Machine-learning estimates, not calculations

crystal	system	method	result
zincblende indium phosphide	sulfur at the phosphorus position neighboring boron at the indium position	ML-HSE	E_bind for B_In^× + S_P^• -> (B_In-S_P)^• (energy released on pairing) -0.06 eV
β-silicon nitride	carbon at the silicon position neighboring carbon at the silicon position	ML-estimated HSE	E_bind for C_Si^× + C_Si^× -> (C_Si-C_Si)^× (energy released on pairing) 0.48 eV